A fitted model's guesses for known or invented materials (not first-principles results)

C11H13NO2 (space group C2, no. 5), O-site Br
functional: ML-r2SCAN+rVV10 with HSE06 band edges
remark: further charges may be stable
(-/0) acceptor level below the conduction band: 0.35 eV

high-BaSi2O5, O-site N
functional: ML-r2SCAN with HSE06 band edges
remark: further charges may be stable
(-/0) acceptor level below the conduction band: 3.94 eV

Li3NbS4 (space group I-43m, no. 217), Nb-site W
functional: ML-DD-RSH-CAM
remark: further charges may be stable
(-/0) acceptor level below the conduction band: 0.32 eV

CaSrO2 (space group Pna2_1, no. 33), interstitial O
functional: ML-r2SCAN with HSE06 band edges
remark: further charges may be stable
(-/0) acceptor level below the conduction band: 2.31 eV

InAl2As3 (space group Cc), Mg on In's site
functional: ML-r2SCAN+rVV10 with HSE06 band edges
remark: further charges may be stable
(-/0) acceptor level below the conduction band: 2.00 eV

MgSiAsP (space group Cc, no. 9), As-site O
functional: ML-hybrid DFT (HSE06)
remark: further charges may be stable
(-/0) acceptor level below the conduction band: 0.62 eV

BiI3 (space group R-3, no. 148), Bi-site Pb
functional: ML-r2SCAN+rVV10 with HSE06 band edges
remark: further charges may be stable
(-/0) acceptor level below the conduction band: 2.33 eV

Ga2SbAs (space group I-42d), Mg on Ga's site
functional: ML-DD-RSH-CAM
remark: further charges may be stable
(-/0) acceptor level below the conduction band: 1.12 eV

Na6ZrMn2Fe4As6 (space group Ibam, no. 72), Na vacancy
functional: ML-hybrid DFT (HSE06)
remark: further charges may be stable
(-/0) acceptor level below the conduction band: 0.79 eV

Cu2CdSnTe3S (space group Cm, no. 8), Sn-site Sb
functional: ML-r2SCAN with HSE06 band edges
remark: further charges may be stable
(-/0) acceptor level below the conduction band: 0.02 eV

GdCuHg6Zn8Se8S8 (space group Cm, no. 8), S-site P
functional: ML-r2SCAN+rVV10 with HSE06 band edges
remark: further charges may be stable
(-/0) acceptor level below the conduction band: 0.99 eV

Rb2Pt(CN)4 (space group Imma, no. 74), H interstitial
functional: ML-hybrid DFT (HSE06)
remark: further charges may be stable
(-/0) acceptor level below the conduction band: 0.55 eV

LiAuF4 (space group C2/c), interstitial H
functional: ML-r2SCAN with HSE06 band edges
remark: further charges may be stable
(-/0) acceptor level below the conduction band: 0.61 eV

Al2Sn(BO3)2F2 (space group I4_1/amd, no. 141), F-site S
functional: ML-r2SCAN with HSE06 band edges
remark: further charges may be stable
(-/0) acceptor level below the conduction band: 3.13 eV

GaS2 (space group P1, no. 1), S-site As
functional: ML-hybrid DFT (HSE06)
remark: further charges may be stable
(-/0) acceptor level below the conduction band: 1.13 eV

CBAsS (space group Cc, no. 9), As vacancy
functional: ML-DD-RSH-CAM
remark: further charges may be stable
(-/0) acceptor level below the conduction band: 1.02 eV

YLiPo2 (space group P-421m), B on Po's site
functional: ML-hybrid DFT (HSE06)
remark: further charges may be stable
(-/0) acceptor level below the conduction band: 1.21 eV

SrY2O4 (space group C2/m, no. 12), Y-site Ni
functional: ML-r2SCAN+rVV10 with HSE06 band edges
remark: further charges may be stable
(-/0) acceptor level below the conduction band: 3.37 eV

BaZnGaSe3 (space group Cm, no. 8), Zn-on-Ga antisite defect
functional: ML-hybrid DFT (HSE06)
remark: further charges may be stable
(-/0) acceptor level below the conduction band: 1.74 eV

IrSbAs (space group P2_1/c, no. 14), Sb-site Sn
functional: ML-DD-RSH-CAM
remark: further charges may be stable
(-/0) acceptor level below the conduction band: 1.17 eV

SnTe (space group Pnma, no. 62), Sn-site In
functional: ML-DD-RSH-CAM
remark: further charges may be stable
(-/0) acceptor level below the conduction band: 0.38 eV

BaAgScSe3 (space group P2_1/m, no. 11), Se-site N
functional: ML-r2SCAN+rVV10 with HSE06 band edges
remark: further charges may be stable
(-/0) acceptor level below the conduction band: 1.43 eV

La4Si3O12 (space group P1, no. 1), interstitial Si
functional: ML-DD-RSH-CAM
remark: further charges may be stable
(-/0) acceptor level below the conduction band: 2.15 eV

CsGaP2 (space group Cmme), Co on Ga's site
functional: ML-hybrid DFT (HSE06)
remark: further charges may be stable
(-/0) acceptor level below the conduction band: 1.14 eV

NiO2 (space group P-3m1, no. 164), Ni-site Gd
functional: ML-hybrid DFT (HSE06)
remark: further charges may be stable; 4f levels left out
(-/0) acceptor level below the conduction band: 0.83 eV

MgSiN2 (space group Pna2_1, no. 33), N-on-Si antisite defect
functional: ML-hybrid DFT (HSE06)
remark: further charges may be stable
(-/0) acceptor level below the conduction band: 2.69 eV

Ca3Sc2N4 (space group C2/c, no. 15), Sc-on-N antisite defect
functional: ML-DD-RSH-CAM
remark: further charges may be stable
(-/0) acceptor level below the conduction band: 0.78 eV

Sr2MgTeO6 (space group C2/m), Hf on O's site
functional: ML-r2SCAN with HSE06 band edges
remark: further charges may be stable
(-/0) acceptor level below the conduction band: 0.80 eV

keutschite (AgCu2AsS4), S-site N
functional: ML-DD-RSH-CAM
remark: further charges may be stable
(-/0) acceptor level below the conduction band: 1.11 eV

Cu2CdGeOSe3 (space group Pnma, no. 62), Cd-site Li
functional: ML-r2SCAN+rVV10 with HSE06 band edges
remark: further charges may be stable
(-/0) acceptor level below the conduction band: 0.89 eV

TiB3O6 (space group P6_3cm, no. 185), O vacancy
functional: ML-hybrid DFT (HSE06)
remark: further charges may be stable
(-/0) acceptor level below the conduction band: 0.45 eV

SrSiN2 (space group P21/c), C on N's site
functional: ML-r2SCAN with HSE06 band edges
remark: further charges may be stable
(-/0) acceptor level below the conduction band: 2.58 eV